Estimates for ideal, clean interfaces

ML-r2SCAN+rVV10 gives the bcc tungsten(111)/trigonal CaCd2P2(10-11) interface (remark: this method failed a lab check: work of separation) a work of separation of 2.9 J/m².

ML-r2SCAN+rVV10 predicts that Pmn21 TaIrTe4(001) on Ccce AuSn4(001) has a work of separation of 0.5 J/m².

ML-r2SCAN+rVV10 predicts that Fm-3m ZrB12(110) on F-43m CuI(110) (remark: this method failed a lab check: work of separation) has a work of separation of 1.4 J/m².

ML-r2SCAN+rVV10 predicts that the rutile ruthenium dioxide (100)/cubic ZrRu(100) interface has a work of separation of 5.3 J/m².

ML-r2SCAN+rVV10 predicts that the tetragonal dititanium nitride (210)/fluorite calcium fluoride (110) interface (remark: this method failed a lab check: work of separation) has a work of separation of 0.9 J/m².

ML-r2SCAN+rVV10 predicts that iridium(111) in contact with orthorhombic perovskite-structured lanthanum indate (010) (remark: this method failed a lab check: a work of adhesion's change between two substrates) has a work of separation of 2 J/m².

ML-r2SCAN+rVV10 gives CuZn(110) on CeO2(110) (fluorite structure) (remark: this method failed a lab check: a work of adhesion's change between two substrates) a work of separation of 1.4 J/m².

ML-r2SCAN+rVV10 gives the hexagonal ruthenium(10-10)/C15 PrMg2(100) interface a work of separation of 3.7 J/m².

ML-r2SCAN+rVV10 gives the marcasite-type copper diselenide (001)/trigonal tantalum hemicarbide (10-10) interface a work of separation of 4.4 J/m².

ML-r2SCAN+rVV10 gives cerium(001) in contact with Ta-terminated CuAl2-structured ditantalum boride (001) (remark: this method has passed no lab check, and failed one on pairs that react) a work of separation of 3 J/m².

ML-r2SCAN+rVV10 predicts that Fm-3m Ag(100) on P63/mmc Zr(0001) has a work of separation of 3.1 J/m².

ML-r2SCAN+rVV10 predicts that Pm-3m Ti3AlN(100) on Pm-3m FeNi3(111) has a work of separation of 4.2 J/m².

ML-r2SCAN+rVV10 gives the cubic sodium fluoride (100)/tetragonal HgCdTe2(001) [zincblende (100)] interface a work of separation of 0.3 J/m².

ML-r2SCAN+rVV10 predicts that the cubic iron(110)/tetragonal tellurium dioxide (101) interface (remark: this method failed a lab check: work of separation) has a work of separation of 2.2 J/m².

ML-r2SCAN+rVV10 predicts that the L12 NbIr3(111)/monoclinic niobium pentoxide (100) interface (remark: this method failed a lab check: work of separation) has a work of separation of 2.1 J/m².

ML-r2SCAN+rVV10 gives the rock-salt magnesium oxide (100)/rhombohedral copper gallium oxide (11-20) interface a work of separation of 0.9 J/m².

ML-r2SCAN+rVV10 gives the rutile ruthenium dioxide (110)/cubic ZrIr3(100) interface a work of separation of 3.5 J/m².

ML-r2SCAN+rVV10 gives the tetragonal zinc fluoride (100)/hexagonal BaAgP(0001) interface a work of separation of 0.6 J/m².

ML-r2SCAN+rVV10 predicts that the monoclinic lutetium niobate (110)/monoclinic Ag2SiS3(001) interface has a work of separation of 0.7 J/m².

ML-r2SCAN+rVV10 gives the spinel zinc thioaluminate (110)/rhombohedral RbTmS2(0001) interface a work of separation of 0.4 J/m².

ML-r2SCAN+rVV10 gives Fm-3m Cs2PbCl6(111) on P4/nmm SnO(001) a work of separation of 0.2 J/m².

ML-r2SCAN+rVV10 predicts that the orthorhombic gadolinium aluminate (110)/orthorhombic ruthenium diarsenide (010) interface has a work of separation of 1 J/m².

ML-r2SCAN+rVV10 predicts that the cubic YNiBi(100)/orthorhombic potassium peroxide (010) interface has a work of separation of 1.9 J/m².

ML-r2SCAN+rVV10 predicts that the fcc lead(100)/tetragonal strontium molybdate (001) interface (remark: this method failed a lab check: work of separation) has a work of separation of 0.4 J/m².

ML-r2SCAN+rVV10 gives the hexagonal niobium gallium carbide (0001)/cubic thorium mononitride (100) interface a work of separation of 2.8 J/m².

ML-r2SCAN+rVV10 gives rhenium(0001) in contact with rutile-structured ruthenium dioxide (101) (remark: this method has passed no lab check, and failed one on pairs that react) a work of separation of 3.5 J/m².

ML-r2SCAN+rVV10 gives the tetragonal hafnium oxide (001)/rhombohedral antimony triiodide (10-11) interface a work of separation of 0.5 J/m².

ML-r2SCAN+rVV10 gives Pm-3m TiIr3(111) on Fm-3m LaMg3(111) a work of separation of 3.6 J/m².

ML-r2SCAN+rVV10 gives the orthorhombic Ir2Si(001)/bcc potassium(100) interface a work of separation of 1.5 J/m².

ML-r2SCAN+rVV10 gives the bcc tungsten(110)/rock-salt erbium arsenide (100) interface a work of separation of 2.6 J/m².

ML-r2SCAN+rVV10 predicts that the rhombohedral bismuth(01-12)/cubic Cu3Au(100) interface has a work of separation of 2 J/m².

ML-r2SCAN+rVV10 predicts that Cmcm YSi(001) on Pm-3m TiTc(100) has a work of separation of 4 J/m².